formula & symmetry & system & theory & activation barrier for hopping [eV] \\
\hline
HfSc5N5 & C2/m, monoclinic & migration of the N interstitial, path: the easiest & ML-r²SCAN on a learned potential's paths & 2.8 \\
Fe4CuP2 & P42/mnm, tetragonal & Fe diffusion via vacancies, path: the easiest & ML-r²SCAN on a learned potential's paths & 1.0 \\
SiSnO4 & I41/a, tetragonal & Si diffusion via vacancies, ion charge: 2, path: the easiest & ML-HSE06 on a learned potential's paths & 3.1 \\
Mg4SSe3 & P-43m, cubic & Mg diffusion via vacancies, ion charge: 2, path: the easiest & ML-HSE06 on a learned potential's paths & 0.7 \\
Fe2Si3 & P4/mmm, tetragonal & Si diffusion via vacancies, path: the easiest & ML-r²SCAN on a learned potential's paths & 0.8 \\
Li2NdH4N3 & Pna21 & Nd migration by the vacancy mechanism, charge: 3, path: the easiest & ML-r²SCAN on a learned potential's paths & 2.1 \\
P2O3 & P21 & O migration by the vacancy mechanism, charge: 3, path: the easiest & ML-HSE06 on a learned potential's paths & 0.8 \\
ScSrKBr6 & P-42m, tetragonal & Br diffusion via vacancies, ion charge: -1, path: the easiest & ML-HSE06 on a learned potential's paths & 0.3 \\